A fitted model's guesses for known or invented materials (not simulated directly).

CsCdPO4 (cesium cadmium orthophosphate) [P21] by ML-r2SCAN -> ε∞ 2.7
GeS [P213] by ML-r2SCAN -> high-frequency dielectric constant ε∞ (r2SCAN) 9
CuTl2B4O10 [P21/c] by ML-r2SCAN and HSE06 -> ε∞ 4.0
Ba6TeO5 [C2/m] by ML-HSE06 -> ε∞ 4.2